Neural-network predictions (not simulated directly)

Calculations on a Ga_Ge center in rhombohedral GST124 (R3m) with ML-r²SCAN+rVV10 with HSE06 band edges (remark: further charges may be stable) yield a (0/−1) charge transition level above the VBM of 0.00 eV.

With ML-r²SCAN+rVV10 with HSE06 band edges, we obtain for the Ti (0001)/HfGeO4 (112) (scheelite structure) interface an electron injection barrier of 1.88 eV.